The following values are all machine-learning estimates of the named functional's results, rather than calculations or measurements. Some random noise has been added.

Within the ML-r²SCAN approximation, the best-site segregation energy for the molybdenum interstitial at an interface site in the Hf$_{2}$Ga/SiGe (100) stack (remark: an idealized interface) takes the value about -2.5 eV.
With exchange and correlation described by ML-r²SCAN, the minimum segregation energy (interface minus semiconductor interior, at the most favourable site) for Hf (hcp) on Ge (110) with the iron interstitial at the interface (remark: an idealized interface) is -2.7 eV.
For reference, the ML-r²SCAN segregation energy (best interface site versus semiconductor bulk, negative values favour pile-up) for the tantalum interstitial at the Ti$_{2}$Pd/Si (110) interface (remark: an idealized interface) is -3.24 eV.
The short answer is that the ML-r²SCAN segregation energy (dopant energy at the best interface site minus that inside the semiconductor) for LaIr$_{2}$ (relaxed from COD 2310884) on Ge (100) with an extra carbon atom between lattice sites at the interface (remark: an idealized interface) is about -3.78 eV.
The short answer is that the ML-r²SCAN segregation energy (negative when the best interface site is more stable than a site inside the semiconductor) for aluminum at an interstitial site at the Rh$_{2}$Sn/Ge (100) interface (remark: an idealized interface) is -2.8 eV.
